Estimated by a model fitted to DFT

estimated hybrid DFT (HSE06) predicts that a v(Hf)-Cd(Hf) pair in orthorhombic hafnium oxide (HfO₂) (#29) (remark: shallow levels aren't counted) has a (3-/4-) transition level above the valence band of 2.24 eV.